ML estimates for real and hypothetical materials (not first-principles results).

Compound; Space group; Case; Theory; Remark; Result
amorphous Ag82Ga18 oxide; -; -; ML-r2SCAN meta-GGA; a learned potential made the glass; ε(0) 16.5
Sn2Cu2O5; P4_2, no. 77; -; ML-r2SCAN+rVV10; -; predicted band gap 0.06 eV
Y3LiTe4; I4/mmm, no. 139; -; ML-r2SCAN+U+rVV10; -; predicted band gap 0.00 eV
zircon-type HfSiO4 (110) on cubic BaSnO3 (100); -; -; ML-r2SCAN+rVV10 with HSE06 band edges; -; valence-band edge of HfSiO4 above that of BaSnO3 -0.95 eV
Sc2SiSe; I41/amd; -; ML-r2SCAN meta-GGA; -; predicted band gap 0.00 eV
C4H6N2OS; P2_12_12_1, no. 19; -; ML-r2SCAN+rVV10; -; shear modulus 6.9 GPa
ZrLa2O5; Pnma, no. 62; -; ML-r2SCAN meta-GGA; -; electronic part of the relative permittivity (ε_el) 4.36
IrOsSbTeS2; P21; (001) surface; ML-r2SCAN+rVV10; -; ionization potential (IP) 5.02 eV